Machine-learning estimates for possibly hypothetical materials (not simulated directly).

ML-r2SCAN+U run on rhombohedral PdFeF6 (space group R-3, No. 148) finished: hole effective mass = 2.70 mₑ
ML-RPBE run on orthorhombic AuCo3Zr8 (space group C222, No. 21), (100) surface finished: oxygen adsorption energy calculated with the RPBE functional = -2.94 eV
ML-HSE06 run on Engel's salt (KMgH9C2O10) finished: estimated bandgap = 6.84 eV
ML-r²SCAN run on monoclinic Sr2B2O5 (space group P21/c, No. 14) finished: hole effective mass = 6.0 mₑ
ML-PBEsol run on hexagonal Ti3AsC2 (space group P63/mmc, No. 194) finished: E_form = -0.98 eV atom⁻¹
ML-r2SCAN+rVV10 run on trigonal ordered MgTe0.5S0.5 (space group P31, No. 144) finished: directionally averaged lattice thermal conductivity κl at room temperature for a monoisotopic composition (Peierls–Boltzmann equation, r2SCAN) = 6.1 W m⁻¹ K⁻¹
ML-r²SCAN run on Pd5AlZn (space group P4/mmm), (001) surface finished: specific surface energy = 1.47 J m-2
ML-r²SCAN run on (Te,V)Ox-inserted amorphous SiO2/HfO2 (inserted cations: 75% Te, 25% V) (remark: a learned potential made the glass; this method failed a lab check; the HfO2 is largely crystalline) finished: Vth shift = -0.799 V
ML-r2SCAN+rVV10 run on amorphous Ge54Al38Nb8 oxide (remark: a learned potential made the glass) finished: dens. = 3.79 g/cm3
ML-r2SCAN+rVV10 run on Se56P40S4 glass (remark: a learned potential made the glass) finished: energy of formation ΔEf = 0.01 eV atom⁻¹
ML-r²SCAN run on cubic Np3SrK4O12 (space group Im-3m, No. 229) finished: E_form = -2.88 eV atom⁻¹
ML-r2SCAN+rVV10 run on monoclinic ordered Sn1.5Ge1.5Sb4 (space group C2, No. 5) finished: estimated bandgap = 0.06 eV
ML-r2SCAN+rVV10 run on trigonal Li3NaCs4I8 (space group P3m1, No. 156) (remark: without LO-TO splitting) finished: top zone-centre optical mode = 325 cm⁻¹
ML-r2SCAN+rVV10 run on W(110) on top of KCl(110) (remark: this method failed a lab check) finished: interfacial work of separation = 0.54 J m-2
ML-r2SCAN+rVV10 run on Ta2O5-CaO glass (36.1 mol% CaO, balance Ta2O5) (remark: a learned potential made the glass) finished: dens. = 6.98 g/cm3
ML-r²SCAN run on tetragonal AgPtMg2 (space group P4/mmm, No. 123) finished: estimated bandgap = 0.00 eV
ML-r2SCAN+rVV10 run on HfO2-Lu2O3-ZrO2 glass (35.5 mol% ZrO2 and 18.3 mol% Lu2O3, balance HfO2) (remark: a learned potential made the glass) finished: dens. = 8.21 g/cm3
ML-r²SCAN run on cubic La6CaSbP4 (space group Pm-3m, No. 221), calcium–phosphorus anti-site defect pair, charge: 0 finished: defect formation energy E_form of a closely spaced antisite pair = 3.92 eV
ML-r²SCAN run on hexagonal BaKBO3 (space group P63/mmc, No. 194) finished: hole effective mass = 2.16 mₑ
an ML model of the study of a defect (r2SCAN+rVV10, against HSE06's band edges) run on trigonal Bi4As2S3 (space group P-3m1, No. 164), H interstitial (remark: further charges may be stable) finished: ΔEf of the defect at midgap under optimal growth conditions for its formation = 0.52 eV
ML-r²SCAN run on Ti3Rh in contact with a-ZrO2 (remark: a learned potential made the glass; this method failed a lab check) finished: effective work function (EWF) = 3.76 eV
ML-r2SCAN+rVV10 run on CuBSe2(101) (I-42d) grown on ZnO(0001)B (P63mc), fit 2 (remark: this method failed a lab check) finished: interfacial work of separation = 1.32 J m-2
ML-r²SCAN run on Bi on CdS(000-1) finished: interface energy per unit area = 0.49 J m-2
ML-r²SCAN run on monoclinic GaZnMg2PS3 (space group P21/c, No. 14) finished: high-frequency dielectric constant = 5.11